an ML model of a learned potential gives amorphous GaGeAsTeSe (atomic ratio Ga:Ge:As:Te:Se = 8:10:13:27:42) a density of 4.71 g/cm³. ML-r²SCAN with HSE06 band edges predicts that the point defect N<sub>O</sub> in AgOP (space group P4<sub>2</sub>/n, tetragonal) (in the growth that favours it most) (remark: further charges may be stable) has a formation energy with Fermi level in mid gap of 1.95 eV. ML-HSE gives the point defect Ge<sub>Ca</sub> in CaO<sub>6</sub>Si<sub>2</sub>Zn (space group C2/c, monoclinic) (remark: further charges may be stable) a transition level above valence band (0/-1) of 5.61 eV. ML-r²SCAN+rVV10 predicts that Al<sub>7</sub>As<sub>7</sub>FFe<sub>6</sub>MoSb<sub>6</sub> (space group R3, rhombohedral) has a predicted band gap of 0.00 eV. ML-r²SCAN with HSE06 band edges predicts that the point defect Va<sub>O</sub> in Ca<sub>2</sub>O<sub>5</sub>Y<sub>2</sub> (space group P2<sub>1</sub>3, cubic) (remark: further charges may be stable) has a transition level above valence band (+1/0) of 4.17 eV. ML-r²SCAN+rVV10 with HSE06 band edges gives Li on Cd's site in CdZn3Te4 (space group P-43m) (remark: further charges may be stable) a transition level above valence band (0/-1) of 0.07 eV. ML-HSE gives Bi2Zr4O11 (space group C2/c) (remark: without LO-TO splitting) a highest zone-center phonon of 812 cm⁻¹. ML-HSE predicts that CoCr<sub>4</sub>MgO<sub>8</sub> (space group F-43m, cubic) has a predicted band gap of 4.21 eV. ML-r²SCAN predicts that crystalline IrN/a-ZrO<sub>2</sub> (remark: a learned potential made the glass) has a unrelaxed work of separation of 1.96 J/m². ML-r²SCAN+rVV10 with HSE06 band edges gives an YSe(100) [Fm-3m]/GdAlO<sub>3</sub>(100) [Pnma] stack (remark: this method failed a lab check; 4f levels left out) an electron barrier of 1.95 eV. an ML model of the study of adsorption in HSE06+D4 (starting from r²SCAN's structures) predicts that the (10-11) surface of Sc3NbN4 (space group R-3m) has an adsorption energy of O by HSE06+D4 of -2.02 eV. ML-HSE gives ZnCrO4 (space group C2/m) a predicted band gap of 3.63 eV.